Machine-learning estimates for possibly hypothetical materials

When InAs0.625P0.375/Cd0.375Mg0.625Se on GaAs(001) is calculated with ML-HSE06 + SOC (remark: this method failed a lab check), the valence band lineup (InAs0.625P0.375 measured from Cd0.375Mg0.625Se) is 1.33 eV.
When the interface of CdTe with MgSe0.25Te0.75, strained to CdTe (110) is calculated with ML-HSE06 + SOC (remark: this method failed a lab check), the valence band lineup (CdTe measured from MgSe0.25Te0.75) is 0.68 eV.
When In0.4375Ga0.5625P/In0.875Ga0.125P on In0.625Al0.375P(001) is calculated with ML-HSE06 + SOC (remark: this method failed a lab check), the valence band lineup (In0.4375Ga0.5625P measured from In0.875Ga0.125P) is -0.02 eV.
We ran ML-HSE06 + SOC on the interface of Zn0.3125Cd0.6875Se with Al0.5625Ga0.4375As0.4375Sb0.5625, strained to InP (001) (remark: this method failed a lab check) and found that its valence band lineup (Zn0.3125Cd0.6875Se measured from Al0.5625Ga0.4375As0.4375Sb0.5625) is -1.10 eV.